Properties predicted by machine learning for materials that may not exist (not calculations):

RbSnF5 (Imma, no. 74) by ML-r2SCAN => r²SCAN energy gap without spin-orbit interaction 5.66 eV